crystal	functional	remark	electron barrier [eV]
gold (111) (Fm-3m) contact to AlInP2 (001) (P-4m2) [zincblende (100)]	ML-r2SCAN+rVV10 with HSE06 band edges	this method failed a lab check	1.35
NdCd (100) (Pm-3m) contact to digallium pentatelluride (100) (I4/m)	ML-r2SCAN+rVV10 with HSE06 band edges	this method failed a lab check; 4f levels left out	0.73
Pd2B (110) (Pnnm) contact to BaB2Se6 (001) (Cmce)	ML-r2SCAN+rVV10 with HSE06 band edges	this method failed a lab check	1.17
Fm-3m TaC(100) on R-3m Bi2Se3(0001)	ML-r2SCAN+rVV10 with HSE06 band edges	this method failed a lab check	-1.02
hafnium ditelluride (0001) (P-3m1) contact to silver indium telluride (001) (I-42d)	ML-r2SCAN+rVV10 with HSE06 band edges	this method failed a lab check	0.21
MgAg (110) (Pm-3m) contact to germanium telluride (110) (Fm-3m)	ML-r2SCAN+rVV10 with HSE06 band edges	this method failed a lab check	0.24
ScPt3 (100) (Pm-3m) contact to tin selenide (100) (Pnma)	ML-r2SCAN+rVV10 with HSE06 band edges	this method failed a lab check	0.24
Ta5N6 (10-10) (P6_3/mcm) contact to AlGaN2 (010) (Pmc2_1) [wurtzite (10-10)]	ML-r2SCAN+rVV10 with HSE06 band edges	this method failed a lab check	1.75
dinickel germanide (001) (Pnma) contact to gallium nitride (11-20) (P6_3mc)	ML-r2SCAN+rVV10 with HSE06 band edges	this method failed a lab check	1.22
silver subfluoride (10-10) (P-3m1) contact to TaVO5 (100) (Pnma)	ML-r2SCAN+rVV10 with HSE06 band edges	this method failed a lab check	0.15
Cmcm ZrSi(010) on I-4 Mn2ZnSnS4(100)	ML-r2SCAN+rVV10 with HSE06 band edges	this method failed a lab check	1.10
Im-3m Mo(110) on Fm-3m Li2Se(111)	ML-r2SCAN+rVV10 with HSE06 band edges	this method failed a lab check	0.94
Pd5B2 (100) (C2/c) contact to Al5Si3N (0001) (P6_3/mmc)	ML-r2SCAN+rVV10 with HSE06 band edges	this method failed a lab check	0.50
platinum (100) (Fm-3m) contact to barium hydride bromide (001) (P4/nmm)	ML-r2SCAN+rVV10 with HSE06 band edges	this method failed a lab check	2.31
Ta4N5 (001) (I4/m) contact to rubidium bromide (100) (Fm-3m)	ML-r2SCAN+rVV10 with HSE06 band edges	this method failed a lab check	0.80
P6322 Ni3N(0001) on F-43m SiC(100)	ML-r2SCAN+rVV10 with HSE06 band edges	this method failed a lab check	0.66
Im-3m W(110) on C2/c Y2MoO6(100)	ML-r2SCAN+rVV10 with HSE06 band edges	this method failed a lab check	0.43
tantalum phosphide (001) (I4_1md) contact to ditellurium pentoxide (001) (P2_1)	ML-r2SCAN+rVV10 with HSE06 band edges	this method failed a lab check	0.68
Pbcn V2C(010) on Cmc21 Ag2GeS3(110)	ML-r2SCAN+rVV10 with HSE06 band edges	this method failed a lab check	0.39
tantalum nitride (10-11) (P-62m) contact to dysprosium oxide (110) (Ia-3)	ML-r2SCAN+rVV10 with HSE06 band edges	this method failed a lab check; 4f levels left out	1.54
manganese arsenide (10-10) (P6_3/mmc) contact to barium oxide (100) (Fm-3m), coincidence cell 2	ML-r2SCAN+rVV10 with HSE06 band edges	this method failed a lab check	2.34
niobium nitride (10-11) (P-6m2) contact to Si2CN4 (100) (Aea2)	ML-r2SCAN+rVV10 with HSE06 band edges	this method failed a lab check	2.84
magnesium (10-11) (P6_3/mmc) contact to carbon (100) (Fd-3m)	ML-r2SCAN+rVV10 with HSE06 band edges	this method failed a lab check	4.30
lead (111) (Fm-3m) contact to tin monosulfide (100) (Pnma)	ML-r2SCAN+rVV10 with HSE06 band edges	this method failed a lab check	0.33